# Neural-network predictions for possibly hypothetical materials (not simulated directly)

[ML-DFT-r2SCAN] trigonal V2C in P-3m1, neutral vanadium vacancy, at the V-rich extreme: change in total magnetic moment = 0.00 Bohr magnetons
[ML-DFT-r2SCAN] monoclinic BiSO4F in C2/m: cohesive energy = 4.19 eV per atom
[ML-r²SCAN+rVV10 shifted to the HSE06 gap] triclinic ScFBr2 in P1: reciprocal dispersive power = 24.4
[ML-DFT-r2SCAN] Ti8Al2SbN4 in Pmm2: cohesive energy = 5.69 eV per atom
[ML-DFT-r2SCAN] Sc4Ir2ZnGa in R-3m: reflectivity for light of wavelength 633 nm = 37.6 %
[ML-DFT-r2SCAN] hexagonal Ba4In12Pd3Pt4 in P-6m2: reflectivity for light of wavelength 633 nm = 64.6 %
[ML-DFT-r2SCAN] monoclinic Ca2PtTi in P21/m: cohesive energy = 4.22 eV per atom
[ML-DFT-r2SCAN] orthorhombic CaMgTiO4 in Pnma: largest ωLO among the polar modes = 861 cm⁻¹
[ML-DFT-PBEsol] RbY3Rh8 in R3m: total density of states (TDOS) at EF = 0.76 per eV per atom
[ML-DFT-r2SCAN] orthorhombic Ca2AuGa3 in Pmm2: (ρλ)_max (worst transport axis) = 23.7 ×10⁻¹⁶ Ω m²
[ML-r²SCAN with HSE06 band edges] SrZnPF in P4/nmm, Au on Sr's site (remark: further charges may be stable): Ec − ε(0/-) = 1.36 eV
[ML-r²SCAN+rVV10] monoclinic PdSeO3 in P21/m, at a temperature of 300 K: lattice thermal conductivity κL for 100 nm grains = 5.9 W/(m K)